Learned estimates of DFT results for real and hypothetical materials (not simulated directly):

ML-r2SCAN gives intermetallic VTh₂Cr₃ [P4/mmm] an elastic constant (C11) of 132 GPa.